These calculated values have been blurred a little, so none is exact

| compound | case | functional | result |
|---|---|---|---|
| diamond cubic elemental silicon | pair made of S at a substitutional site and Au at a substitutional site | approximate hybrid DFT (HSE06) | binding energy (positive if they attract) (Au_Si(-1) + S_Si(0) → Au_Si–S_Si(-1)) 1.81 eV |
| theta-aluminium oxide | pair made of a Si substitutional on Al and a Hf substitutional on Al | approximate hybrid DFT (HSE06) | binding energy (positive if they attract) (Hf_Al(-1) + Si_Al(+1) → Hf_Al–Si_Al(0)) 1.19 eV |